Estimates, from a fitted model

# ML-estimated forbidden gap [electron-volts]; ML-estimated formation enthalpy [eV/atom]; ML-estimated Debye temperature θ_D [kelvins]
SbNa₂AgSe₄ 1.50, -0.58, 170
Cs₃Ge₇Al₃Se₂₀ 2.34, -0.75, 180
RbAgSe 1.41, -0.79, 180
Cu₆Rb₆Sn₂Ge₃S₁₄ 2.05, -0.80, 230
Co0.25Ni0.75S2 0.38, -0.44, 440
Tl2ZnS4 1.70, -0.43, 180
K₃Bi₂Cl₉ 3.07, -1.56, 170
Eu₃La₂(AsS₄)₄ 1.75, -1.23, 230